YWN$_3$ (C2/c), substitutional vanadium on the Y site / ML-r2SCAN with HSE06 band edges (remark: further charges may be stable) / transition level ε(+1/0) measured from the VBM 1.59 eV
Sc$_2$GeSe$_4$ (Fd-3m), Sc-on-Ge antisite (ScGe) / ML-DD-RSH-CAM (remark: further charges may be stable) / transition level ε(+1/0) measured from the VBM 1.31 eV
BeMgTe$_2$ (P-4m2), substitutional vanadium on the Mg site / ML-hybrid DFT (HSE06) (remark: further charges may be stable) / transition level ε(+1/0) measured from the VBM 0.62 eV
C$_{24}$H$_{24}$Cu$_2$N$_6$O$_{12}$ (P-1), substitutional Cl on the O site (ClO) / ML-r2SCAN with HSE06 band edges (remark: further charges may be stable) / transition level ε(+1/0) measured from the VBM 1.70 eV
ordered Hg$_{0.25}$Cd$_{0.75}$Se (P-43m), substitutional Al on the Cd site (AlCd) / ML-hybrid DFT (HSE06) (remark: further charges may be stable) / transition level ε(+1/0) measured from the VBM 1.07 eV
Hf3N4 (I-43d), Bi on N's site / ML-hybrid DFT (HSE06) (remark: further charges may be stable) / transition level ε(+1/0) measured from the VBM 1.22 eV
Nb2Te5 (Cc), interstitial H / ML-hybrid DFT (HSE06) (remark: further charges may be stable) / transition level ε(+1/0) measured from the VBM 0.46 eV
Ca$_2$AuSb (Fm-3m), substitutional S on the Sb site (SSb) / ML-DD-RSH-CAM (remark: further charges may be stable) / transition level ε(+1/0) measured from the VBM 0.24 eV
Ba$_3$Y$_2$O$_6$ (I4/mmm), substitutional N on the O site (NO) / ML-hybrid DFT (HSE06) (remark: further charges may be stable) / transition level ε(+1/0) measured from the VBM 1.43 eV
BN (P63/mmc), Si on N's site / ML-DD-RSH-CAM (remark: further charges may be stable) / transition level ε(+1/0) measured from the VBM 3.01 eV
K$_6$Si$_2$O$_7$ (P2$_1$/c), substitutional C on the O site (CO) / ML-hybrid DFT (HSE06) (remark: further charges may be stable) / transition level ε(+1/0) measured from the VBM 1.67 eV
Sr$_2$ZrSnSe$_6$ (P6$_3$mc), vacancy on the Se sublattice (VSe) / ML-hybrid DFT (HSE06) (remark: further charges may be stable) / transition level ε(+1/0) measured from the VBM 0.76 eV
CaKSbTe$_3$ (P2$_1$/m), Sb-on-Ca antisite (SbCa) / ML-hybrid DFT (HSE06) (remark: further charges may be stable) / transition level ε(+1/0) measured from the VBM 0.98 eV
Ga$_3$S$_4$ (P2/c), Ga self-interstitial (Ga$_{\mathrm{i}}$) / ML-hybrid DFT (HSE06) (remark: further charges may be stable) / transition level ε(+1/0) measured from the VBM 2.21 eV
Ba3Al2F12 (Pnnm), O on F's site / ML-r2SCAN with HSE06 band edges (remark: further charges may be stable) / transition level ε(+1/0) measured from the VBM 1.38 eV
GaVO$_4$ (Cmcm), substitutional Mg on the Ga site (Mg$_{\mathrm{Ga}}$) / ML-hybrid DFT (HSE06) (remark: further charges may be stable) / transition level ε(+1/0) measured from the VBM 0.39 eV